Estimates for ideal, clean interfaces

With ML-r2SCAN+rVV10, we obtain for hexagonal AlB2(0001) deposited on orthorhombic BaAg2(011) a work of interfacial separation of 1.52 J/m^2.
With ML-r2SCAN+rVV10, we obtain for Fm-3m Cu(100) on P4/nmm LaOCl(001) (remark: this method failed a lab check: work of separation) a work of interfacial separation of 0.49 J/m^2.
Calculations on orthorhombic PdGe(011) deposited on tetragonal Ba4As2O(110) with ML-r2SCAN+rVV10 (remark: this method failed a lab check: work of separation) yield a work of interfacial separation of 1.03 J/m^2.
Calculations on Fm-3m ScB12(110) on R-3c GaF3(01-12) with ML-r2SCAN+rVV10 (remark: this method failed a lab check: work of separation) yield a work of interfacial separation of 1.34 J/m^2.
With ML-r2SCAN+rVV10, we obtain for cubic Au(111) deposited on cubic Ba3SnO(110) a work of interfacial separation of 1.28 J/m^2.
With ML-r2SCAN+rVV10, we obtain for Fd-3m ZrW2(110) on P63/mmc Sr(0001) a work of interfacial separation of 2.26 J/m^2.
Calculations on monoclinic MgGeO3(11-1) deposited on tetragonal Cs2HgO2(101) with ML-r2SCAN+rVV10 yield a work of interfacial separation of 1.13 J/m^2.
Calculations on monoclinic As2Se3(010) deposited on orthorhombic SrZrO3(001) with ML-r2SCAN+rVV10 yield a work of interfacial separation of 0.51 J/m^2.
Calculations on rhombohedral PdCoO2(0001) deposited on orthorhombic Ag3Sn(001) with ML-r2SCAN+rVV10 yield a work of interfacial separation of 3.31 J/m^2.
Calculations on rhombohedral SbI3(0001) deposited on orthorhombic TlI(001) with ML-r2SCAN+rVV10 yield a work of interfacial separation of 0.21 J/m^2.
Calculations on R-3m Sb2Te2Se(0001) on F-43m ZrCoBi(110) with ML-r2SCAN+rVV10 yield a work of interfacial separation of 0.91 J/m^2.
With ML-r2SCAN+rVV10, we obtain for tetragonal RuO2(110) deposited on orthorhombic Ag2BaSnS4(001) (remark: this method failed a lab check: work of separation) a work of interfacial separation of 0.87 J/m^2.
With ML-r2SCAN+rVV10, we obtain for orthorhombic CdP2(010) deposited on cubic Cs2PbCl6(100) a work of interfacial separation of 0.55 J/m^2.
Calculations on cubic LaPd3(100) deposited on rhombohedral PdCoO2(01-12) with ML-r2SCAN+rVV10 yield a work of interfacial separation of 2.65 J/m^2.
With ML-r2SCAN+rVV10, we obtain for tetragonal MoSi2(101) deposited on cubic TiIr3(110) a work of interfacial separation of 5.24 J/m^2.
With ML-r2SCAN+rVV10, we obtain for cubic Fe(100) deposited on orthorhombic Hf3AlN(021) a work of interfacial separation of 4.81 J/m^2.
Calculations on Re(0001) on Zr-ended ZrB2(0001) (aluminium diboride structure) with ML-r2SCAN+rVV10 (remark: this method has passed no lab check, and failed one on pairs that react) yield a work of separation (WoS) of 4.93 J/m^2.
Calculations on cubic Rh(111) deposited on cubic LaSb(100) with ML-r2SCAN+rVV10 yield a work of interfacial separation of 2.69 J/m^2.
Calculations on tetragonal Ba2ZnN2(110) deposited on tetragonal GeO2(110) with ML-r2SCAN+rVV10 yield a work of interfacial separation of 1.05 J/m^2.
Calculations on Pm-3m Sc3InN(110) on Cmcm ScGe(111) with ML-r2SCAN+rVV10 yield a work of interfacial separation of 1.88 J/m^2.
With ML-r2SCAN+rVV10, we obtain for P6/mmm YbSi2(10-11) on P312 SrGeTeO6(11-22) (remark: this method failed a lab check: work of separation) a work of interfacial separation of 1.99 J/m^2.
Calculations on cubic Ta(100) deposited on orthorhombic NaMgF3(101) with ML-r2SCAN+rVV10 (remark: this method failed a lab check: work of separation) yield a work of interfacial separation of 0.87 J/m^2.
With ML-r2SCAN+rVV10, we obtain for orthorhombic TiSi(001) deposited on orthorhombic ScAlN2(010) [wurtzite (10-10)] (remark: this method failed a lab check: work of separation) a work of interfacial separation of 1.95 J/m^2.
Calculations on cubic ScNi2(110) deposited on orthorhombic Ti2Se(100) with ML-r2SCAN+rVV10 yield a work of interfacial separation of 3.55 J/m^2.